Properties predicted by machine learning for known or invented materials (not simulated directly).

Task: estimate the ML-r²SCAN result for Cu7Ti(1 1 1) (space group Fm-3m).
Answer: surface energy 1.61 J/m2